Ga₂InPtLa [P4/nmm]
functional: ML-r²SCAN
plasma energy ħω_p: 4.68 eV

NbAuCaSe₃ [P-3]
functional: ML-r²SCAN
plasma energy ħω_p: 1.00 eV

ordered Ca₀.₅Sr₄.₅Hf [P-3m1]
functional: ML-r²SCAN
plasma energy ħω_p: 1.51 eV

W₃PtNi₄₅Cu₃Al₁₂ [Amm2]
functional: ML-r²SCAN
plasma energy ħω_p: 2.09 eV

Au₆Ru₄Ni₄Mn₃La₁₄ [P-4]
functional: ML-r²SCAN
plasma energy ħω_p: 1.58 eV

LaSbTe [P4/nmm]
functional: ML-r²SCAN
plasma energy ħω_p: 4.06 eV

EuY₃PRu₂C₂ [Cmcm]
functional: ML-r²SCAN
plasma energy ħω_p: 2.25 eV

Rh₅RuGaGdCe [Cmm2]
functional: ML-r²SCAN
plasma energy ħω_p: 3.16 eV

NiGa₈Al₁₄Mn [Amm2]
functional: ML-r²SCAN
plasma energy ħω_p: 4.16 eV

MnCr₅V₆ [Immm]
functional: ML-r²SCAN
plasma energy ħω_p: 5.11 eV

ZnCu48Si8Ni16Pt7 [R-3m]
functional: ML-r²SCAN
plasma energy ħω_p: 3.77 eV

ordered Au₃Ga₀.₅Al₀.₅ [I4/mmm]
functional: ML-r²SCAN
plasma energy ħω_p: 7.34 eV

Se₄CoAu [C2/c]
functional: ML-r²SCAN
plasma energy ħω_p: 0.86 eV

Sn₈Ni₉Zr₈ [F-43m]
functional: ML-r²SCAN
plasma energy ħω_p: 1.54 eV

Si₈RuSc₂ [C2/m]
functional: ML-r²SCAN
plasma energy ħω_p: 3.20 eV

Te₂RuPtSn₄ [Amm2]
functional: ML-r²SCAN
plasma energy ħω_p: 3.07 eV